Machine-learning estimates, not calculations

| compound | symmetry | system | theory | result |
|---|---|---|---|---|
| theta-Al2O3 | C2/m | Cr_i interstitial next to a F_i interstitial | ML-estimated HSE06 | complex binding energy with E_F at mid-gap 0.95 eV |
| bixbyite In2O3 | - | O interstitial beside a S atom occupying an O site | ML-predicted HSE06 | neutral binding energy 0.95 eV |